These calculated values have been blurred a little, so none is exact.

System: Be in place of Ge or Si at the interface of Si0.75Ge0.25 on Si(110) (1.19×10¹⁴ per cm²) (remark: the alloy is an ordered stand-in); functional: approximate HSE; segregation energy (from the interior of Si): -0.29 eV.
Approximate r²SCAN+rVV10 with HSE06 band edges predicts the conduction offset (film less substrate) for the Sr2TiO4(001)/Pb2OClF(010) heterointerface to be about 2.0 eV.
Density functional theory with approximate HSE puts the energy relative to the main interface site (as an interstitial, in the interface) for Li_i at the Ge/Si0.25Ge0.75(001) heterointerface (1.59·10¹⁴ at./cm²) (remark: the alloy is an ordered stand-in) at about 0.0 eV.
For Al_{i} migration in N2 O1 Si2 (Cmc2_1, no. 36, orthorhombic, q = +3), we find the approximate r²SCAN migration barrier (along [0 0 1]) to be 0.51 eV.
Density functional theory with approximate r²SCAN+rVV10 puts the unrelaxed work of separation for 1L-MoTe2/Pt(111) at about 1.73 J/m².
Applied to interstitial vanadium diffusion in O2 Si1 (P3_221, no. 154, α-quartz, q = +2, unpaired electrons: 3), approximate r²SCAN gives the migration barrier (along [0 0 1]) as about 0.98 eV.
Evaluating the metastable transition level below conduction band (0/-1) for a Li dopant on a Mg site paired with interstitial H (Li_{Mg}–H_{i}) in Mg1 O1 with approximate HSE gives about 0.71 eV.
